Learned estimates of DFT results for materials that may not exist (not calculations).

Q: What does ML-r2SCAN give for Co₆₄Y₂₃B₁₃ metallic glass (remark: a learned potential made the glass; the modulus is about 15% above a fully relaxed glass's)?
A: The tensile modulus is 95 GPa.

Task: estimate the ML-r2SCAN+rVV10 result for amorphous As37Ag19S44 (remark: a learned potential made the glass).
Answer: tensile modulus 30.2 GPa

Q: What does ML-r2SCAN+rVV10 give for amorphous Hf68Ti16Si16 oxide (remark: a learned potential made the glass)?
A: The tensile modulus is 129 GPa.

Q: What does ML-r2SCAN+rVV10 give for amorphous Sc₂O₃-doped HfO₂ (11.7 mol% Sc₂O₃) (remark: a learned potential made the glass)?
A: The tensile modulus is 149 GPa.

Q: What does ML-r2SCAN give for Co₆₉B₂₁Ta₁₀ metallic glass (remark: a learned potential made the glass; the modulus is about 15% above a fully relaxed glass's)?
A: The tensile modulus is 192 GPa.

Task: estimate the ML-r2SCAN+rVV10 result for a-W₈₉H₁₁ (density 3.457 g/cm³) (remark: a learned potential made the glass).
Answer: tensile modulus 508 GPa

Task: estimate the ML-r2SCAN+rVV10 result for a-Ta₂O₅-ZrO₂ (molar ratio 51.5:48.5) (remark: a learned potential made the glass).
Answer: tensile modulus 103 GPa

Q: What does ML-r2SCAN+rVV10 give for amorphous In22Se78 (remark: a learned potential made the glass)?
A: The tensile modulus is 22.0 GPa.

Q: What does ML-r2SCAN+rVV10 give for a-Hf₀.₆₃Y₀.₃₇O₀.₉₁N₀.₆ (remark: a learned potential made the glass)?
A: The tensile modulus is 137 GPa.

Q: What does ML-r2SCAN+rVV10 give for amorphous Sc₂O₃-doped SiO₂ (13.6 mol% Sc₂O₃) (remark: a learned potential made the glass)?
A: The tensile modulus is 69 GPa.

Task: estimate the ML-r2SCAN result for Fe₆₁B₂₂Cr₁₇ metallic glass (remark: a learned potential made the glass; the modulus is about 15% above a fully relaxed glass's).
Answer: tensile modulus 172 GPa

Q: What does ML-r2SCAN+rVV10 give for a-Nb₂O₅-ZrO₂ (molar ratio 40.8:59.2) (remark: a learned potential made the glass)?
A: The tensile modulus is 95 GPa.

Task: estimate the ML-r2SCAN+rVV10 result for amorphous P₂O₅/ZnO/CaO-doped SiO₂ (7.5 mol% P₂O₅, 5.4 mol% ZnO and 3.2 mol% CaO) (remark: a learned potential made the glass).
Answer: tensile modulus 60 GPa

Q: What does ML-r2SCAN+rVV10 give for a-B₀.₆₅Si₀.₃₅O₁.₂₈N₀.₂₆ (remark: a learned potential made the glass)?
A: The tensile modulus is 50.4 GPa.

Q: What does ML-r2SCAN+rVV10 give for a-Se₄₅Sb₃₂Ge₂₃ (remark: a learned potential made the glass)?
A: The tensile modulus is 25.6 GPa.

Q: What does ML-r2SCAN+rVV10 give for amorphous Ti63Co37 oxide (remark: a learned potential made the glass)?
A: The tensile modulus is 118 GPa.